Estimates, from a fitted model

# ML-estimated static dielectric constant; ML-estimated high-frequency dielectric constant; ML-estimated formation enthalpy [eV/atom]
Pb0.86Sr0.14F2 = 27.7, 3.07, -2.61
Mg1.35Mn0.45Fe0.22SiO4 = 7.6, 2.80, -2.96
YCoSe3 = 18.0, 12.2, -1.18
K2SrCr2O8 = 9.1, 3.49, -2.26
Rb3Bi2Cl9 = 12.4, 3.43, -1.58
K0.2Rb0.8BrO3 = 6.5, 2.75, -0.76
LaGdO3 = 28.3, 4.35, -3.78
NaTl3F4 = 18.3, 3.48, -1.98
Ba2GdTaO6 = 38.5, 4.47, -3.45
Sr2GdNbO6 = 31.6, 4.39, -3.37
F3RbSr = 7.1, 1.96, -3.67
Ba4Sr3Ta4In2O20 = 29.3, 4.19, -3.13
Ti2Zn2B2O9 = 17.4, 4.13, -2.68
EuSbO4 [P2/c] = 13.5, 4.18, -2.57
Zn3H14W3N2O16 = 7.0, 3.12, -1.33
SrSn(GeO3)3 = 8.7, 2.92, -2.19